Surrogate-model predictions

Formula  Theory  Separation work [J m⁻²]
NbSb2(001)/TiSi(110) junction  ML-r²SCAN+rVV10  2.95
WSi2(110)/cubic NbN(100) junction  ML-r²SCAN+rVV10  2.79
orthorhombic CaSnO3(100)/RbIO3(11-20) junction  ML-r²SCAN+rVV10  0.93
Nb4N5(001)/HfN(100) junction  ML-r²SCAN+rVV10  3.52